LaCu<sub>2</sub>(0001) on an InGaAs<sub>2</sub>(001) [zincblende (100)] substrate was studied in ML-r²SCAN+rVV10, where its shortest distance across equals 2.46 Å.
Within ML-r²SCAN, Ba<sub>2</sub>Zn<sub>3</sub>Ag (R-3m, no. 166) is found to have a density of 6.28 g/cm³.